Surrogate-model predictions

With estimated HSE06, we obtain for Lu on the Hf site beside a K atom occupying a Hf site in monoclinic HfO2 (remark: shallow levels aren't counted) a transition level for -2/-4 relative to the VBM of 2.17 eV.